Formula	Symmetry	System	Theory	Remark	Result
(N2H5)2(C2N8)	P-1	-	ML-r2SCAN+rVV10	-	predicted E_gap 3.88 eV
Mg7P10	C2/c	-	ML-r2SCAN	without LO-TO splitting	top zone-centre optical mode 481 1/cm
I4/mmm Rb2HgO2(001) on Pm-3m LaAlO3(110)	-	-	ML-r2SCAN+rVV10 with HSE06 band edges	-	valence band lineup (film measured from the substrate) 2.67 eV
AgLi2PS4	Pmn21	-	ML-r2SCAN	-	orientation-averaged linear expansion coefficient α(300 K) 17.4 ×10⁻⁶ K⁻¹
Si–B–Ti–O glass (19.7 at.% Si, 10.9 at.% B, 4.6 at.% Ti and 64.9 at.% O)	-	-	ML-r2SCAN with HSE06's shift	a learned potential made the glass; this method failed a lab check	predicted Tauc optical gap 5.09 eV
Te2P4S4O3	Pnnm	at 300 K	ML-r2SCAN	-	κ_lat without phonon-isotope scattering 1.42 W m-1 K-1
Bi2HfO4S(010) slab	Pc	from the bulk band edges	ML-HSE06	-	ionization energy 6.01 eV
ordered Na0.125Li1.875O	R3m	-	ML-r2SCAN	without LO-TO splitting	top zone-centre optical mode 721 1/cm
ZrRhPdGa	I-4m2	-	ML-r2SCAN	-	shear modulus 50 GPa
Fe3Si in contact with Si(111), with segregated Er	-	-	ML-r2SCAN	-	interfacial energy σ 1.02 J m⁻²
AsSeS glass (atomic ratio As:Se:S = 37:21:42)	-	-	ML-r2SCAN+D3	a learned potential made the glass	ΔEf -0.03 eV/atom
Pb3C3I2	C2/m	-	ML-HSE06	-	predicted E_gap 0.55 eV